Output of a DFT surrogate for real and hypothetical materials.

Rb3OI (space group Pm-3m), temperature: 300 by ML-DFT-r2SCAN → lattice contribution to the thermal conductivity at 300 K (directional average, single isotope per element, r2SCAN + BTE) 0.7 W/m-K